Estimated by a model fitted to DFT

| crystal | method | remark | result |
|---|---|---|---|
| Ga2AsP (001) [zincblende (100)] covered by NaErS2 (10-14) | surrogate r2SCAN+rVV10 | - | interface separation energy 0.86 J m⁻² |
| Fm-3m GdSb(100) on I4/mmm Gd2BiO2(001) | surrogate r2SCAN+rVV10 | - | interface separation energy 1.46 J m⁻² |
| LaH2 (111) covered by Hf2Si (211) | surrogate r2SCAN+rVV10 | - | interface separation energy 2.03 J m⁻² |
| rhombohedral Al2O3 (0001) covered by SrAg5 (0001) | surrogate r2SCAN+rVV10 | this method failed a lab check: work of separation | interface separation energy 1.69 J m⁻² |
| InP (111)A covered by Fe3Al (111) | surrogate r2SCAN+rVV10 | this method failed a lab check: work of separation | interface separation energy 2.22 J m⁻² |
| CsICl2 (12-32) covered by PtTe (0001) | surrogate r2SCAN+rVV10 | this method failed a lab check: work of separation | interface separation energy 0.21 J m⁻² |
| Hf (0001) on a Li2O (111) (antifluorite type) substrate | surrogate r2SCAN+rVV10 | this method failed a lab check: a work of adhesion's change between two substrates | work of interfacial separation per unit area 0.86 J m⁻² |
| CdP2 (100) covered by Nb3Pt (100) | surrogate r2SCAN+rVV10 | this method failed a lab check: work of separation | interface separation energy 2.81 J m⁻² |
| Fm-3m PtIn2(110) on Cmcm ZrSi(001) | surrogate r2SCAN+rVV10 | - | interface separation energy 2.18 J m⁻² |
| Re(0001) on VB(101) (CrB structure) | surrogate r2SCAN+rVV10 | this method has passed no lab check, and failed one on pairs that react | work of interfacial separation per unit area 4.83 J m⁻² |
| Fm-3m LaSe(100) on Pa-3 MgTe2(100) | surrogate r2SCAN+rVV10 | this method failed a lab check: work of separation | interface separation energy 1.05 J m⁻² |
| Nb3Se4 (10-10) covered by Ta3B2 (100) | surrogate r2SCAN+rVV10 | - | interface separation energy 2.06 J m⁻² |